At the ML-r²SCAN level, BaHg2Eu2 in P42/mnm shows an E_form (SOC) of -0.54 eV/atom.

According to ML-r2SCAN+rVV10, InGeSe3 in P-31m (at 300 K) has a frequency below which phonons contribute 90% of κ_L of 73.7 cm⁻¹.

At the ML-r2SCAN + SOC level, SrSn3S6 in P21/m shows a conduction-band spin splitting Δ_c of 0.0 meV.

According to ML-r²SCAN, monoclinic GaAl₂Pt₈ in C2/m, no. 12 has a lowest unscreened intraband plasma energy over electric-field directions of 3.42 eV.